# Estimates from a network trained on simulations for real and hypothetical materials (not simulated directly)

formula & symmetry & system & functional & remark & result \\
\hline
Ru$_{2}$RhS$_{4}$ & Imma & - & ML-DFT-r2SCAN & - & magnon bandwidth 126 meV \\
Cs3As2Cl9 & P-3m1 & - & ML-r²SCAN+rVV10 & - & universal anisotropy index 0.207 \\
film of niobium arsenide (101) on ruthenium diantimonide (110) & - & - & ML-r²SCAN+rVV10 & - & shortest distance across 2.54 Å \\
KNaV2Se6 & C2/c & - & ML-DFT-r2SCAN & - & strongest infrared line's intensity 524 km/mol \\
NiMn$_{2}$Ge$_{3}$(PO$_{4}$)$_{6}$ & R3 & T/K = 300 & ML-r²SCAN+U & - & lattice thermal diffusivity 0.89 mm²/s \\
LiTi2Ag2Au & I4/mcm & neutral Au vacancy, Au-rich & ML-DFT-r2SCAN & - & unrelaxed formation energy 2.70 eV \\
Ca$_{2}$Cu$_{4}$InTi$_{3}$ & P-4m2 & - & ML-DFT-r2SCAN & - & transverse sound speed 2.50 km/s \\
NdNbO4 & I41/amd & - & ML-r²SCAN shifted to the HSE06 gap & - & birefringence at long wavelengths 0.127 \\
Mg4PtAu & P4/mmm & - & ML-DFT-r2SCAN & - & Young's modulus 63 GPa \\
VNi2C2 & Cmcm & - & ML-r²SCAN+rVV10 & - & size of the spin polarisation at Fermi level 1.4 % \\
Ca3Ir2Al9 & Immm & - & ML-DFT-r2SCAN & - & density 4.70 g/cm³ \\
Gd$_{2}$(HPO$_{3}$)$_{3}$ & P6$_{3}$/m & - & ML-DFT-r2SCAN & - & strongest infrared line's intensity 3055 km/mol \\
ScIr on ZnO(10-10) & - & - & ML-r²SCAN with HSE06 band edges & this method failed a lab check & hole barrier 2.76 eV \\
Hf3SeCo4 & R-3m & - & ML-DFT-r2SCAN & - & interband ε2 (1.25 eV) 14.5 \\
Gd$_{5}$RuZn$_{4}$ & P4/mmm & - & ML-DFT-r2SCAN & - & resistivity times mean free path 18.7 ×10⁻¹⁶ Ω m² \\
PrTc2Si2 & I4/mmm & - & ML-DFT-r2SCAN & - & permittivity at 633 nm (ε2) 12.8 \\
Ta$_{3}$O$_{7}$F & Cmmm & - & ML-r²SCAN shifted to the HSE06 gap & - & birefringence at 589 nm 0.37 \\
CdF$_{3}$ & R-3 & - & ML-r²SCAN+U & - & zero point energy 40.0 meV/atom \\
TaMnB$_{3}$ & Cmcm & - & ML-DFT-r2SCAN & - & mean interband ε2 from 800 to 2500 nm 41.7 \\
calcium heptafluorotantalate & P2$_{1}$/m & - & ML-r²SCAN + SOC & - & r2SCAN gap with the coupling 6.14 eV \\
PdAlMg & F-43m & - & ML-DFT-r2SCAN & - & absorption of a small sphere in water (400 to 700 nm) 34.6 μm²/μm³ \\
Ca$_{4}$AgIn$_{3}$ & Pmm2 & - & ML-DFT-r2SCAN & - & resistivity times mean free path 21.1 ×10⁻¹⁶ Ω m² \\
Zr$_{2}$Nb$_{4}$Sn$_{7}$Pd$_{6}$Pt & I-4 & - & ML-DFT-r2SCAN & - & distance to the next conduction band 0.03 eV \\
Sr$_{7}$Ni$_{6}$O$_{21}$ & R3 & - & ML-DFT-r2SCAN & - & density 5.23 g/cm³ \\
Am$_{5}$Se$_{3}$S & P6$_{3}$/mcm & - & ML-DFT-r2SCAN & - & vibrational free energy (298 K) -60 meV/atom \\
Cs$_{2}$LiGa$_{3}$F$_{12}$ & R-3m & - & ML-r²SCAN + SOC & - & conduction spin splitting coefficient α 0.0000 eV Å \\
Ca$_{4}$RhAuN$_{2}$ & Amm2 & - & ML-DFT-r2SCAN & - & lowest plasma frequency 0.23 eV \\
Ti$_{4}$Ni$_{7}$TcF$_{32}$ & Pm & - & ML-r²SCAN+U+rVV10 & - & largest atomic moment 1.96 μB \\
BaSr$_{14}$Al$_{12}$NiPt$_{8}$ & P-3m1 & - & ML-r²SCAN+rVV10 & - & Debye temperature 205 K \\
CsIF$_{2}$ & R-3m & - & ML-r²SCAN+rVV10 shifted to the HSE06 gap & - & onset of direct absorption at 1 per μm 5.96 eV \\
Ge$_{3}$Pd$_{4}$Al$_{7}$ & C2/m & - & ML-DFT-r2SCAN & - & resistivity times mean free path along best axis 13.8 ×10⁻¹⁶ Ω m² \\
Zr$_{3}$Ni$_{4}$As$_{4}$ & Pm & - & ML-DFT-r2SCAN & - & log moment slope with log volume 3.83 \\